# ML estimates for real and hypothetical materials

[ML-r2SCAN+U] MoHf2O6 (C2/c): mean field temperature = 44 K